Cu₃Pd₄Pt₂(10-10) surface (P-3m1)
functional: ML-DFT (r2SCAN)
workfunction: 4.99 eV

NbO2F (Cc)
functional: ML-DFT (r2SCAN)
mh: 2.79 m_0

Y₂Au deposited on AlGaN₂(000-1)
functional: ML-r²SCAN with HSE06 band edges
remark: this method failed a lab check
n-type Schottky barrier height: 1.74 eV

P6/mmm YCu5(11-21) on C2/m CoGe(110)
functional: ML-r²SCAN+rVV10
remark: this method failed a lab check
W_sep: 3.29 J m⁻²

BiMnS₄Sb (Cmc2₁)
functional: ML-r²SCAN+rVV10
electron band mass: 0.55 m_0

Sc2Si2S7 (P21/c)
functional: ML-DFT (r2SCAN)
electron band mass: 1.63 m_0

Ta4TiNb3B8 (Amm2)
functional: ML-DFT (r2SCAN)
bulk modulus B0: 281 GPa

N solute in Al at 750 K
functional: ML-DFT (r2SCAN)
grain boundary segregation free energy: -0.33 eV

CaSnO3/NaTaO3 on KTa0.25Nb0.75O3(001)
functional: an ML model of a dielectric-dependent hybrid + SOC
remark: this method failed a lab check
electron barrier from CaSnO₃ into NaTaO₃: -0.12 eV

BaIn₄La₅ (P1)
functional: ML-DFT (r2SCAN)
shear elastic modulus: 16.9 GPa

WB2 on BeTe(001)
functional: ML-DFT (r2SCAN)
interfacial energy σ: 1.91 J m⁻²

Ba₃Ge₄Zn₄(130) surface (Immm)
functional: ML-DFT (r2SCAN)
workfunction: 3.16 eV

NiP on ZnO(000-1)
functional: ML-r²SCAN with HSE06 band edges
remark: this method failed a lab check
n-type Schottky barrier height: -0.05 eV

B₃O₆Sc (C2/c), O-site vacancy (VO), growth conditions most conducive to defect formation
functional: ML-r²SCAN with HSE06 band edges
remark: further charges may be stable
defect formation energy E^f for a mid-gap Fermi level: 1.56 eV

BaK₃Si₈ (P6/mmm)
functional: ML-DFT (r2SCAN)
bulk modulus B0: 39.2 GPa

BaTi₀.₂₅Hf₀.₇₅O₃/Ag₀.₅K₀.₅NbO₃, (001) orientation, at the in-plane lattice constant of LaLuO₃
functional: an ML model of a dielectric-dependent hybrid + SOC
remark: this method failed a lab check
electron barrier from BaHf₀.₇₅Ti₀.₂₅O₃ into K₀.₅Ag₀.₅NbO₃: -1.27 eV

C17H20Cl2O (P21)
functional: ML-r²SCAN+rVV10
electron band mass: 7.0 m_0

amorphous Al56La44 oxynitride with 49% N
functional: ML-r²SCAN with HSE06's shift
remark: a learned potential made the glass; this method failed a lab check
estimated optical gap E_opt from Tauc extrapolation: 3.50 eV

As₂O₇TaZn(110) surface (P2₁/c)
functional: ML-RPBE
hydrogen adsorption energy calculated with the RPBE functional: 0.51 eV

amorphous As12Y83Se5
functional: an ML model of a learned potential
mass density: 4.65 g/cc

AlO₆ScTe(10-12) surface (P-31c), from the bulk band edges
functional: ML-hybrid DFT (HSE06)
ionization energy: 8.87 eV

La6TcO12 (R-3)
functional: ML-DFT (r2SCAN)
mh: 11.9 m_0

SrCo2F6 (Cm), F vacancy, in the growth that favours it most
functional: ML-r²SCAN with HSE06 band edges
remark: further charges may be stable
defect formation energy E^f for a mid-gap Fermi level: 1.19 eV

Ag₃H₃La₃LiNiSn₅ (Pm)
functional: ML-DFT (r2SCAN)
plasma frequency: 2.98 eV